zinc oxide (0001) contacted by barium monosilicide | ML-r²SCAN with HSE06 band edges (remark: this method failed a lab check) | hole injection barrier: 3.2 eV
cadmium telluride (001) contacted by Ir2Si | ML-r²SCAN with HSE06 band edges (remark: this method failed a lab check) | hole injection barrier: 0.7 eV
gallium nitride (000-1) contacted by ZrW2 | ML-r²SCAN with HSE06 band edges (remark: this method failed a lab check) | hole injection barrier: 2.7 eV
4H-SiC(000-1) contacted by Mo3S4 | ML-r²SCAN with HSE06 band edges (remark: this method failed a lab check) | hole injection barrier: 1.5 eV
InAlP2(001) contacted by NbIr3 | ML-r²SCAN with HSE06 band edges (remark: this method failed a lab check) | hole injection barrier: 1.2 eV
ScNiSi on InAs(110) | ML-r²SCAN with HSE06 band edges (remark: this method failed a lab check) | hole injection barrier: 0.8 eV
InAlAs2(001) contacted by lanthanum dihydride | ML-r²SCAN with HSE06 band edges (remark: this method failed a lab check) | hole injection barrier: 1.2 eV
gallium nitride (10-10) contacted by VNi2 | ML-r²SCAN with HSE06 band edges (remark: this method failed a lab check) | hole injection barrier: 2.3 eV
InGaAs2(001) contacted by Zr2Ni | ML-r²SCAN with HSE06 band edges (remark: this method failed a lab check) | hole injection barrier: 0.7 eV
indium arsenide (001) contacted by Ni4B3 | ML-r²SCAN with HSE06 band edges (remark: this method failed a lab check) | hole injection barrier: 0.6 eV
InGaAs2(001) contacted by lanthanum hexaboride | ML-r²SCAN with HSE06 band edges (remark: this method failed a lab check) | hole injection barrier: 0.7 eV
AlGaN2(10-10) contacted by nickel monoboride | ML-r²SCAN with HSE06 band edges (remark: this method failed a lab check) | hole injection barrier: 2.4 eV